## Ru in P63/mmc, No. 194, dilute substitutional N
ML-r2SCAN+rVV10 results
heat of solution from its element: 2.54 eV

## ZrZn2 contact to β-Ga2O3 (100)
ML-r2SCAN with HSE06 band edges results
remark: this method failed a lab check
electron barrier: 0.12 eV